Machine-learning estimates, not calculations

1. fcc Rh(110) on top of cubic Cu3NbS4(110): estimated r2SCAN+rVV10 (remark: this method failed a lab check: work of separation) W_sep 2.5 J/m2
2. rhombohedral RbLaS2(0001) on top of cubic RbI(110): estimated r2SCAN+rVV10 W_sep 0.3 J/m2
3. P-3m1 CaMg2Bi2(10-11) on C2/c SnNb2O6(001): estimated r2SCAN+rVV10 W_sep 1.1 J/m2
4. I4/mmm Sr2TiO4(001) on Pnma Cs2S(001): estimated r2SCAN+rVV10 W_sep 0.3 J/m2